Surrogate-model predictions (not first-principles results):

With ML-r2SCAN+rVV10, we obtain for CoSi (001) (FeSi type) with an Ir (111) overlayer (remark: this method failed a lab check) an interfacial cleavage energy of 4.32 J m-2.

Calculations on AgMg(110) on TiO2(101) (rutile structure) with ML-r2SCAN+rVV10 (remark: this method failed a lab check) yield an interfacial cleavage energy of 1.37 J m-2.